## (11-23) palmierite-type Sr3V2O8 surface
ML-r2SCAN+rVV10 results
VBM depth below vacuum: 6.46 eV